crystal & symmetry & method & remark & predicted ∂E$_{g}$/∂(ln V) [eV] \\
\hline
Tl5CuF8 & Cc & ML-DFT (r2SCAN) & - & 1.52 \\
Rb4V2O7 & C2/m & ML-DFT (r2SCAN) & - & -0.43 \\
GdPdF6 & P-1 & ML-DFT (r2SCAN) & - & 0.16 \\
Mn(AsO)$_{2}$(PO$_{4}$)$_{2}$ & Fddd & ML-r²SCAN+U & - & 1.19 \\
C5H9ClN6O2 & P21 & ML-r²SCAN+rVV10 & - & 0.91 \\
Si$_{20}$H$_{22}$N$_{4}$Se$_{6}$ & P-1 & ML-r²SCAN+rVV10 & - & 1.52 \\
SrNi3(SO3)4 & R32 & ML-r²SCAN+U & - & -1.45 \\
YIn$_{3}$Se$_{6}$ & P2$_{1}$/m & ML-DFT (r2SCAN) & - & -3.66 \\
SnThI$_{6}$ & P-31c & ML-r²SCAN+rVV10 & - & 3.24 \\
Sr2La3Sc3Sb2Se8 & P-1 & ML-DFT (r2SCAN) & - & 2.50 \\
KNd(SO$_{4}$)$_{2}$ & P-1 & ML-DFT (r2SCAN) & 4f levels left out & -2.43 \\
MnHAsO$_{3}$ & P2$_{1}$/c & ML-r²SCAN+U & - & 2.33 \\
HfMg2ZrMo2O12 & P-1 & ML-DFT (r2SCAN) & - & -0.35 \\
Ba$_{2}$BiAlSe$_{5}$ & P-1 & ML-r²SCAN+rVV10 & - & 1.21 \\
EuBi$_{2}$O$_{4}$Cl & P4/mmm & ML-DFT (r2SCAN) & - & -0.63 \\
MnCr$_{2}$(PO$_{4}$)$_{3}$ & C2 & ML-r²SCAN+U & - & -2.59 \\
Rb$_{3}$PtF$_{7}$ & Cm & ML-DFT (r2SCAN) & - & -0.26 \\
Sr$_{9}$Hg$_{2}$Ge$_{6}$P$_{16}$ & P-1 & ML-r²SCAN+rVV10 & - & -0.06 \\
C13H22O3 & P21 & ML-r²SCAN+rVV10 & - & 0.37 \\
CsEr2Lu2CuSe7 & C2/c & ML-DFT (r2SCAN) & 4f levels left out & 2.48 \\
Zn2TiO4 & Cm & ML-DFT (r2SCAN) & - & 0.75 \\
Bi$_{2}$YAlO$_{6}$ & P2$_{1}$/c & ML-DFT (r2SCAN) & - & -0.76 \\
RbGeON & Pca2$_{1}$ & ML-DFT (r2SCAN) & - & -6.54 \\
Na2W2O7 & P21/c & ML-DFT (r2SCAN) & - & 0.02 \\